ML-r²SCAN+rVV10 predicts that NiZn2As2 (P-1) has a predicted energy gap of 0.00 eV.

ML-r²SCAN+rVV10 predicts that CoSc6Bi2 (P-62m) has a predicted energy gap of 0.00 eV.

ML-r²SCAN+rVV10 predicts that Nb3SBrCl6 (Immm) has a predicted energy gap of 0.91 eV.

ML-r²SCAN+rVV10 predicts that LuPd2B (P6_222) has a predicted energy gap of 0.00 eV.

ML-r2SCAN meta-GGA gives Y3SbO3 (C2/m) a predicted energy gap of 0.72 eV.

ML-r2SCAN meta-GGA predicts that YPt3Ga4 (P-6m2) has a predicted energy gap of 0.00 eV.

ML-r²SCAN+rVV10 gives Ag3Sc3HfS8 (C2/m) a predicted energy gap of 1.35 eV.

ML-r2SCAN meta-GGA predicts that BaBi3O4SeI (Pm) has a predicted energy gap of 1.58 eV.

ML-r²SCAN+U predicts that LiCoGe2O6 (Fdd2) has a predicted energy gap of 2.41 eV.

ML-DFT (PBEsol) predicts that Y2Ni2Al3 (C2/m) has a predicted energy gap of 0.00 eV.

ML-r2SCAN meta-GGA gives YPdCuPb2 (I-4m2) a predicted energy gap of 0.00 eV.

ML-r2SCAN meta-GGA gives Li8Ce3ZrTe12 (P2) a predicted energy gap of 0.56 eV.

ML-r2SCAN meta-GGA predicts that Ba3NaSnF (C2) has a predicted energy gap of 0.00 eV.

ML-r2SCAN meta-GGA predicts that Sn2Si (P-3) has a predicted energy gap of 0.00 eV.

ML-r2SCAN meta-GGA gives YZrNbN3 (P2_1/m) a predicted energy gap of 0.00 eV.

ML-r2SCAN meta-GGA gives Sr3MnZn3Si2 (Pm) a predicted energy gap of 0.00 eV.